# Estimates from a network trained on simulations (not calculations)

ML-r2SCAN run on Au-doped Ti at 500 K finished: grain boundary segregation free energy = -0.34 eV
ML-r2SCAN run on B-doped Mo at 800 K finished: grain boundary segregation free energy = -2.91 eV
ML-r2SCAN run on Pb-doped Ir at 450 K finished: grain boundary segregation free energy = -1.33 eV
ML-r2SCAN run on Au in Ta at 700 K finished: grain boundary segregation free energy = -0.53 eV
ML-r2SCAN run on B-doped Ta at 700 K finished: grain boundary segregation free energy = -2.59 eV
ML-r2SCAN run on Sb-doped Cu at 750 K finished: grain boundary segregation free energy = -0.71 eV
ML-r2SCAN run on Pd-doped Au at 600 K finished: grain boundary segregation free energy = -0.06 eV
ML-r2SCAN run on Pd-doped Ta at 800 K finished: grain boundary segregation free energy = -0.51 eV
ML-r2SCAN run on Sr-doped Pd at 600 K finished: grain boundary segregation free energy = -1.07 eV
ML-r2SCAN run on Sc-doped Pt at 650 K finished: grain boundary segregation free energy = -0.14 eV
ML-r2SCAN run on H-doped Co at 800 K finished: grain boundary segregation free energy = -0.21 eV
ML-r2SCAN run on Si solute in hcp Co at 600 K finished: grain boundary segregation free energy = -0.26 eV